# Neural-network predictions for known or invented materials

* Ca2N/ZrSe2 monolayer: ML-r2SCAN+rVV10 unrelaxed work of separation W_sep 1.97 J/m^2
* Ti(0001) (P6_3/mmc)/CsI(100) (Fm-3m) stack, coincidence cell 2: ML-r2SCAN+rVV10 with HSE06 band edges (remark: this method failed a lab check) Schottky barrier Φ_n 0.72 eV
* rhombohedral BaSb2B2O7 (R32, #155), calcium on the antimony site (CaSb): ML-DD-RSH-CAM (remark: further charges may be stable) (+1/0) donor level above the valence band 0.99 eV
* Mo (molybdenum), isolated Ta solute atom: ML-DFT-r2SCAN heat of solution ΔH_sol from the pure element -0.67 eV